Properties predicted by machine learning for known or invented materials (not first-principles results).

compound  space group  method  reflectance (dip in reflectance) [%]
Ca2CuAl7  P-4m2  ML-r2SCAN  57.0
MoTiGaC  P-6m2  ML-r2SCAN  44.8
Mg3Pt4Sn4  P4/mmm  ML-r2SCAN  48.9
La2PtSn  Pmm2  ML-r2SCAN  41.8
Ti3NO2  Immm  ML-r2SCAN  60.0
Y3Mg3PtZnGa  P-6  ML-r2SCAN  54.1
RuAg3  Pm-3m  ML-r2SCAN  58.9
Ba2InRh4Ga3  P-4m2  ML-r2SCAN  52.1